crystalline MoRe on amorphous HfO2 with 7 O/nm² between them | ML-r2SCAN (remark: a learned potential made the glass) | unrelaxed W_sep 2.68 J m-2
MoPt9Zn2 (space group #123) | ML-r2SCAN | ω_p 3.65 eV
amorphous Si67Zr25H8 oxide | ML-r²SCAN+rVV10 (remark: a learned potential made the glass) | E_form -3.06 eV per atom
c-BN, magnesium dopant on a boron site | ML-PBE0 (remark: further charges may be stable) | (-/0) level relative to the valence band maximum 0.82 eV
Sc3Sn2In (space group Pbcm), (111) surface | ML-r2SCAN | work function φ 3.80 eV
a-HfO2 covered by Ta3Tc | ML-r2SCAN (remark: a learned potential made the glass) | unrelaxed W_sep 3.28 J m-2
stack with a mixed oxide of promethium (75%) and technetium (25%) between amorphous SiO2 and amorphous HfO2 | ML-r2SCAN (remark: a learned potential made the glass; this method failed a lab check; the HfO2 is largely crystalline) | V_t shift -0.453 V
K3Cu3Ag4Sn3F30 (space group #63) | ML-r²SCAN+U | electron effective mass 4.7 m0
Sr3Fe2Si3 (space group Cmcm) | ML-PBEsol | rigidity modulus 32.4 GPa
Sr2InO3I (space group #1) | ML-r²SCAN+rVV10 | rigidity modulus 26.3 GPa
YCa2Ga4O8(GaO3) (space group #33) | ML-r2SCAN | effective mass (holes) 10.6 m0
TiBr2F (space group Immm) | ML-r2SCAN | electron effective mass 2.23 m0
PbPtBr6 (space group #15), promethium dopant on a lead site | an ML model of the study of a defect (r²SCAN+rVV10, against HSE06's band edges) (remark: further charges may be stable) | defect formation energy at mid-gap under the most favorable growth conditions 0.69 eV
Co2CuGe (space group #139) | ML-r2SCAN | predicted energy band gap 0.00 eV
single-layer MoSe2 contacted by Ni(100) | ML-r²SCAN+rVV10 with HSE06 band edges (remark: this method failed a lab check) | n-SBH 0.83 eV
Ba6Ga7Ge2 (space group #12) | ML-r²SCAN+rVV10 | compression modulus 36.6 GPa
Pr3TaO4I6 (space group P63/m) | ML-HSE06 | optical permittivity ε_opt 4.84
OsPdP (space group #216) | ML-r2SCAN | intrinsic resistivity at 300 K 6.6 uOhm cm
a-Al2O3 covered by crystalline Au3Cu, with 7 interfacial O atoms per nm² | ML-r2SCAN (remark: a learned potential made the glass; this method failed a lab check) | effective work function (EWF) 6.49 eV
MgRhF6 (space group R-3) | ML-r2SCAN (remark: without LO-TO splitting) | highest phonon wavenumber at q = 0 (without LO–TO splitting) 622 1/cm
ZnS(110) [F-43m] with a LaSF(001) [P4/nmm] overlayer | ML-r²SCAN+rVV10 with HSE06 band edges | valence band offset (LaSF relative to ZnS) -0.71 eV
Ta2WRh9 (space group #123) | ML-r2SCAN | ω_p 5.01 eV
WSi2(001) [I4/mmm] deposited on Ca3BN3(110) [P4/mmm] | ML-r²SCAN+rVV10 (remark: this method failed a lab check) | separation work 1.71 J m-2
In0.1875Ga0.8125As0.5625P0.4375/InxAl1−xP (x = 0.6875) grown on In0.125Ga0.875As(001) | ML-HSE06 + spin-orbit coupling (remark: this method failed a lab check) | valence band offset (In0.1875Ga0.8125As0.5625P0.4375 relative to In0.6875Al0.3125P) 0.45 eV